{"compound": "a-YTaO4 on a ML WS2 substrate", "method": "ML-r2SCAN with hybrid band edges", "remark": "a learned potential made the glass; this method failed a lab check", "conduction band discontinuity (YTaO4 relative to WS2) [eV]": 1.74}
{"compound": "a-Y0.7Hf0.3O1.41N0.16 on an InP substrate", "method": "ML-r2SCAN with hybrid band edges", "remark": "a learned potential made the glass; this method failed a lab check", "conduction band discontinuity (Y0.7Hf0.3O1.41N0.16 relative to InP) [eV]": 2.37}
{"compound": "amorphous Zr0.6Al0.4O1.8 on Si", "method": "ML-r2SCAN with hybrid band edges", "remark": "a learned potential made the glass; this method failed a lab check", "conduction band discontinuity (Zr0.6Al0.4O1.8 relative to Si) [eV]": 1.31}
{"compound": "a-ErScO3 on a 4H-SiC substrate", "method": "ML-r2SCAN with hybrid band edges", "remark": "a learned potential made the glass; this method failed a lab check; 4f levels left out", "conduction band discontinuity (ErScO3 relative to 4H-SiC) [eV]": 0.28}